Task: estimate the ML-r2SCAN with hybrid band edges result for amorphous Hf0.7Y0.3O1.85 on GaAs (remark: a learned potential made the glass; this method failed a lab check).
Answer: conduction band offset (Hf0.7Y0.3O1.85 relative to GaAs) 2.06 eV

Q: What does ML-r2SCAN with hybrid band edges give for an a-Al0.8Ta0.2O1.7/GaN stack (remark: a learned potential made the glass; this method failed a lab check)?
A: The conduction band offset (Al0.8Ta0.2O1.7 relative to GaN) is 2.39 eV.

Q: What does ML-r2SCAN with hybrid band edges give for an a-Ca0.9Mg0.1O/InGaP2 stack (remark: a learned potential made the glass; this method failed a lab check)?
A: The conduction band offset (Ca0.9Mg0.1O1 relative to InGaP2) is 1.31 eV.

Q: What does ML-r2SCAN with hybrid band edges give for an a-Zn0.7La0.3O0.84N0.21/GaN stack (remark: a learned potential made the glass; this method failed a lab check)?
A: The conduction band offset (Zn0.7La0.3O0.84N0.21 relative to GaN) is 0.03 eV.

Q: What does ML-r2SCAN with hybrid band edges give for an a-PNbO5/GaN stack (remark: a learned potential made the glass; this method failed a lab check)?
A: The conduction band offset (PNbO5 relative to GaN) is 1.45 eV.

Q: What does ML-r2SCAN with hybrid band edges give for amorphous B0.7Nd0.3Te0.91N0.39 on GaN (remark: a learned potential made the glass; this method failed a lab check; 4f levels left out)?
A: The conduction band offset (B0.7Nd0.3Te0.91N0.39 relative to GaN) is 1.18 eV.

Q: What does ML-r2SCAN with hybrid band edges give for an a-Nb2Zr2O9/1L MoS2 stack (remark: a learned potential made the glass; this method failed a lab check)?
A: The conduction band offset (Nb2Zr2O9 relative to MoS2) is 0.89 eV.

Task: estimate the ML-r2SCAN with hybrid band edges result for an a-Hf0.6Si0.4O2/GaN stack (remark: a learned potential made the glass; this method failed a lab check).
Answer: conduction band offset (Hf0.6Si0.4O2 relative to GaN) 2.73 eV

Q: What does ML-r2SCAN with hybrid band edges give for amorphous Si0.9Al0.1O1.42N0.35 on Si (remark: a learned potential made the glass; this method failed a lab check)?
A: The conduction band offset (Si0.9Al0.1O1.42N0.35 relative to Si) is 2.60 eV.

Task: estimate the ML-r2SCAN with hybrid band edges result for an a-Ti0.8P0.2O2.1/1L WS2 stack (remark: a learned potential made the glass; this method failed a lab check).
Answer: conduction band offset (Ti0.8P0.2O2.1 relative to WS2) 0.17 eV

Q: What does ML-r2SCAN with hybrid band edges give for amorphous Ta0.6Y0.4O2.1 on Si (remark: a learned potential made the glass; this method failed a lab check)?
A: The conduction band offset (Ta0.6Y0.4O2.1 relative to Si) is 1.02 eV.

Task: estimate the ML-r2SCAN with hybrid band edges result for amorphous B1O1.29N0.14 on InGaAs2 (remark: a learned potential made the glass; this method failed a lab check).
Answer: conduction band offset (B1O1.29N0.14 relative to InGaAs2) 4.98 eV

Task: estimate the ML-r2SCAN with hybrid band edges result for an a-P0.6Ta0.4O2.5/4H-SiC stack (remark: a learned potential made the glass; this method failed a lab check).
Answer: conduction band offset (P0.6Ta0.4O2.5 relative to 4H-SiC) 1.96 eV

Q: What does ML-r2SCAN with hybrid band edges give for an a-Ga0.7Y0.3O1.5/Ga2AsSb stack (remark: a learned potential made the glass; this method failed a lab check)?
A: The conduction band offset (Ga0.7Y0.3O1.5 relative to Ga2AsSb) is 0.97 eV.

Task: estimate the ML-r2SCAN with hybrid band edges result for an a-Sc0.8Si0.2O1.6/Si stack (remark: a learned potential made the glass; this method failed a lab check).
Answer: conduction band offset (Sc0.8Si0.2O1.6 relative to Si) 1.81 eV

Q: What does ML-r2SCAN with hybrid band edges give for an a-Ga0.8Nb0.2O1.7/3C-SiC stack (remark: a learned potential made the glass; this method failed a lab check)?
A: The conduction band offset (Ga0.8Nb0.2O1.7 relative to 3C-SiC) is 0.63 eV.